Compound, Space group, System, Method, Surface energy [J/m2]
Cu5GeSi2Se8, "P1, no. 1", (110) facet, ML-r²SCAN, 0.31
strontium cadmium selenide (Sr2CdSe3), "Cc, no. 9", (33-1) facet, ML-r2SCAN+rVV10, 0.56
ordered In0.75Ga0.25Sb, "P-43m, no. 215", (111) facet, ML-r2SCAN+rVV10, 0.68
La3MgV3Cu3 intermetallic, "P4/mmm, no. 123", (103) facet, ML-r²SCAN, 1.07
Mg2(AlO3)(OK), Pna21, (001) surface, ML-r2SCAN+rVV10, 1.36
Mg3Ir5Be intermetallic, "P-62m, no. 189", (21-30) facet, ML-r²SCAN, 1.90
Sn2SiSe4, "Pnma, no. 62", (120) facet, ML-r²SCAN, 0.11
cobalt carbide (CoC), "P-6m2, no. 187", (11-20) facet, ML-r²SCAN, 2.22
CeCo2Al8 intermetallic, "Pbam, no. 55", (041) facet, ML-r²SCAN, 1.56
magnesium zinc cadmium oxide (Mg2ZnCdO4), "Pmn21, no. 31", (010) facet, ML-r²SCAN, 1.13
strontium calcium chromium oxide (Sr7CaCr8O32), "P1, no. 1", (001) facet, ML-r²SCAN, 0.40
NbAsS5, C2/c, (010) surface, ML-r2SCAN+rVV10, 0.14
ZrPt6Zn intermetallic, "P4/mmm, no. 123", (001) facet, ML-r²SCAN, 1.86
zinc molybdenum technetium oxide (Zn7Mo16TcO56), "P1, no. 1", (010) facet, ML-r²SCAN, 0.30
Bi7Cr2Rb3S15O4, "Ccc2, no. 37", (110) facet, ML-r²SCAN, 0.22
NbRhZn intermetallic, "P-62m, no. 189", (10-10) facet, ML-r²SCAN, 2.15